Surrogate-model predictions

| Crystal | Theory | Remark | Work of separation [J m-2] |
|---|---|---|---|
| IrGe (001)/trigonal SiO₂ (101̄0) | ML-estimated r²SCAN+rVV10 | this method failed a lab check: work of separation | 1.9 |